amorphous SiO2/HfO2 with an oxide layer of 50% C and 50% Ge was studied in ML-r2SCAN meta-GGA (remark: a learned potential made the glass; this method failed a lab check; the HfO2 is largely crystalline), where its threshold-voltage change (ΔV_TH) equals -0.34 V.
Within ML-r²SCAN with HSE06 band edges, ErAu2 on Ge(111) (remark: this method failed a lab check; 4f levels left out) is found to have an electron injection barrier of 0.4 eV.
Within ML-r2SCAN meta-GGA, a RbLiCuSi4O10(010) slab [P-1, #2] (from the bulk band edges) is found to have an ionization potential (IP) of 5.4 eV.
Within ML-r2SCAN meta-GGA, MgBeSiO(BO3)2 [R3] is found to have an estimated band gap of 5.9 eV.
Within ML-HSE06 hybrid DFT, a BaSm4Si3O12Se(10-10) slab [P-6, #174] (from the bulk band edges) (remark: 4f levels left out) is found to have an ionization potential (IP) of 5.6 eV.
Within ML-r2SCAN meta-GGA, a Mg5Pd(102) slab [P4/mmm, #123] is found to have a r²SCAN adsorption energy of H of -0.3 eV.
SrZrxTi1−xO3 (x = 0.25)/KTaO3 on PbZr0.5Ti0.5O3(001) was studied in an ML model of a dielectric-dependent hybrid with spin–orbit coupling (remark: this method failed a lab check), where its VBM of SrZr0.25Ti0.75O3 relative to KTaO3 equals 0.1 eV.
Within ML-r²SCAN with HSE06 band edges, Ce at the Ba position in Ba2TiO3F2 [P4/nmm, #129] (in the growth limit that most favours this defect) (remark: further charges may be stable) is found to have a midgap formation energy of -0.9 eV.